Neural-network predictions for known or invented materials (not first-principles results).

compound, functional, VBO (film relative to the substrate) [eV]
K₂PtS₂(011) on a RbLaSe₂(101̄4) substrate, ML-r2SCAN+rVV10 with HSE06 band edges, 0.61
SrZn₂P₂(0001) on a ZnTe(100) substrate, ML-r2SCAN+rVV10 with HSE06 band edges, 0.09